Calculated results with some random noise added

Q: What does approximate HSE06 give for Li on Ga's site next to interstitial H in wurtzite GaN (space group P63mc)?
A: The complex binding energy for Fermi energy at the valence band edge (positive means attraction) is 1.52 eV.

Q: What does approximate HSE06 give for the Ga_Al–Hf_Al complex in AlN?
A: The complex binding energy for Ga_Al^× + Hf_Al^× ⇌ (Ga_Al–Hf_Al)^× (positive means attraction) is 0.15 eV.

Task: estimate the approximate HSE06 result for the Ca_Zr–N_O complex in monoclinic ZrO2 (space group P2_1/c) (remark: the host may rearrange around Ca_Zr–N_O(0)).
Answer: complex binding energy for Ca_Zr′′ + N_O^•• ⇌ (Ca_Zr–N_O)^× (positive means attraction) 0.93 eV

Task: estimate the approximate HSE06 result for Al on Hf's site next to Zr on Hf's site in monoclinic HfO2 (space group P21/c).
Answer: complex binding energy for Al_Hf^× + Zr_Hf^× ⇌ (Al_Hf–Zr_Hf)^× (positive means attraction) 0.44 eV

Q: What does approximate HSE06 give for As on Ga's site next to Be on Ga's site in zinc-blende GaAs (space group F-43m)?
A: The complex binding energy for Fermi energy at the conduction band edge (positive means attraction) is 0.28 eV.

Q: What does approximate HSE06 give for the V_O–V_O complex in quartz (SiO2) (space group P3_221)?
A: The complex binding energy for V_O′ + V_O^× ⇌ (V_O–V_O)′ (positive means attraction) is 0.53 eV.

Q: What does approximate HSE06 give for the P_Si–P_Si complex in 4H-SiC?
A: The complex binding energy for P_Si^• + P_Si^• + e⁻ ⇌ (P_Si–P_Si)^• (positive means attraction) is -0.62 eV.

Q: What does approximate HSE06 give for the Be_Ga–Be_Ga complex in beta-Ga2O3?
A: The complex binding energy for neutral pair from neutral constituents (positive means attraction) is -0.19 eV.

Q: What does approximate HSE06 give for Pt on Si's site next to interstitial H in diamond cubic Si (space group Fd-3m)?
A: The complex binding energy for Fermi energy at the conduction band edge (positive means attraction) is 1.21 eV.